Ca3Pt3Al8 (Immm) was studied in ML-r2SCAN, where its ωp equals 3.73 eV.